Estimates from a network trained on simulations for known or invented materials.

When non-crystalline S61Ge21Sb12Se6 is calculated with an ML model of a learned potential, the density is 3.1 g/cm³.